# Predictions of a model fitted to DFT for materials that may not exist

Calculations on a (011)-oriented surface of Li3Mg2Te7As [P21/c, No. 14] (from the bulk band edges) with ML-DFT-HSE06 yield an ionisation energy of 5.4 eV. Calculations on a (11-1)-oriented surface of NbAl3SiRu3 [C2/m, No. 12] with ML-DFT-r2SCAN yield an electron work function of 4.4 eV. With ML-HSE06 with spin-orbit coupling where it matters, over all directions, we obtain for Ca7In14Si16SnP4 [P63/mmc, No. 194] a m_e* of 0.3 m_e. With ML-DFT-HSE06, we obtain for the (012) surface of BaSmCuS3 [Cmcm] (from the bulk band edges) (remark: 4f levels left out) an ionisation energy of 5.3 eV. With ML-r2SCAN, from the Fermi surface, we obtain for CsW3Te3 [P63/m, No. 176] an average plasma frequency of 1.8 eV. Calculations on a (001)-oriented surface of TaRh2Cd [P4/mmm, No. 123] with ML-DFT-r2SCAN yield a surface energy per unit area of 1.3 J/m². Calculations on cubic Li2Se(111) on orthorhombic AuSn4(010) with ML-r2SCAN+rVV10 (remark: this method failed a lab check) yield an interfacial work of separation of 0.4 J/m². With ML-r2SCAN with hybrid band edges, we obtain for an a-Ho0.6B0.4O1.5/ML WS2 stack (remark: a learned potential made the glass; this method failed a lab check; 4f levels left out) a conduction band offset (insulator relative to the semiconductor) of 2.9 eV. With ML-DFT-r2SCAN, we obtain for Sr2SiO4 [Fddd, No. 70] a predicted energy band gap of 4.5 eV. With ML-DFT-r2SCAN, we obtain for Ba3MoO6 [P21/c, No. 14] a static dielectric constant κ of 34. Calculations on monoclinic ZrO2(110) covered by cubic Co2FeSi(111) with ML-r2SCAN+rVV10 with HSE06 band edges (remark: this method failed a lab check) yield a Schottky barrier Φ_n of 1.4 eV. With an ML model of a learned potential, we obtain for a-GaGeSbSe (atomic ratio Ga:Ge:Sb:Se = 10:14:38:38) a mass per unit volume of 5.3 g/cm³. With ML-DFT-r2SCAN, we obtain for Cu2InRuO6 [P-1, No. 2] a m_e* of 2.7 m_e. Calculations on MgPt3 [Pm-3m] with ML-PBEsol+SOC yield a ρ(300 K) of 16 uOhm cm. With ML-r2SCAN+rVV10, we obtain for Cs3Sc29SbTe39 [P21, No. 4] a predicted energy band gap of 0.0 eV. With ML-DFT-r2SCAN, we obtain for Tb2Pt2O7 [Fd-3m, No. 227] (temperature: 300) a lattice contribution to the thermal conductivity at room temperature (directional average, single isotope per element, r2SCAN + BTE) of 17 W/(m·K). With ML-DFT-r2SCAN, we obtain for a (112)-oriented surface of Ni7Pt4 [P-1, No. 2] an electron work function of 5.0 eV. With an ML model of a dielectric-dependent hybrid+SOC, we obtain for La0.5Y0.5Al0.5In0.5O3/SrGeO3 on NdGaO3(001) (remark: this method failed a lab check) a conduction band step from the first layer to the second layer of -3.7 eV. Calculations on Mg4Al3Si3Ag2Pt8 [C2/m] with ML-DFT-r2SCAN yield a predicted energy band gap of 0.0 eV. Calculations on La2PtIn [P21/m, No. 11] with ML-r2SCAN+rVV10 yield a predicted energy band gap of 0.0 eV. Calculations on a (105)-oriented surface of SrHg2In2 [I4/mmm, No. 139] with ML-BEEF-vdW, on RPBE's structures yield a ΔE_ads of H* (DFT, BEEF-vdW) of 0.2 eV. With ML-HSEsol, we obtain for Ag15Mg8InSn8Se32 [P2, No. 3] a predicted energy band gap of 0.8 eV. Calculations on ZrTiBe2N4 [P-4m2, No. 115] with ML-r2SCAN+rVV10 yield a ΔH_f of -1.4 eV atom⁻¹. Calculations on TbCo2Si2 [I4/mmm, No. 139] with ML-DFT-PBEsol yield a bulk modulus B of 161 GPa.